Properties predicted by machine learning for possibly hypothetical materials (not first-principles results)

formula & symmetry & case & method & remark & result \\
\hline
Na$_{2}$Sn$_{3}$S$_{3}$O$_{16}$ & C2, no. 5 & - & ML-HSE06+D3 & - & net magnetic moment μ 0.00 μB per atom \\
La$_{3}$Ag$_{7}$Si$_{2}$ & Pca2$_{1}$, no. 29 & - & ML-r²SCAN & - & ħω_p,min 1.9 eV \\
Ru$_{13}$Al$_{11}$ & P3$_{1}$, no. 144 & - & ML-r²SCAN & - & magnetic polarization J 0.03 T \\
MnSc$_{2}$VO$_{6}$ & P1, no. 1 & - & ML-r2SCAN+U & - & vibrational free energy F$_{vib}$ at T = 600 K -35 meV atom⁻¹ \\
ZnTe$_{5}$ & Cmmm, no. 65 & - & ML-r2SCAN+rVV10 & - & ε″(633 nm) 19 \\
ZrS3 & P21/m & interstitial H, in the growth that favours it most & ML-r2SCAN+rVV10 with HSE06 band edges & further charges may be stable & ΔE$_{f}$(q = -1) with the Fermi energy at the VBM 3.0 eV \\
OsRh & Pm-3m & - & ML-r²SCAN & - & largest local moment 0.4 Bohr magnetons \\
Y$_{4}$Ge$_{5}$Si$_{2}$ & P2/m, no. 10 & - & ML-r²SCAN & - & universal anisotropy 0.4 \\